Estimated by a model fitted to DFT

crystal; method; remark; work of separation W_sep [J m-2]
Pm-3m YPd3(111) on P2/c NiWO4(120); estimated r2SCAN+rVV10; this method failed a lab check: work of separation; 1.6
tetragonal Ca₄As₂O(101)/orthorhombic GeS(100); estimated r2SCAN+rVV10; -; 0.9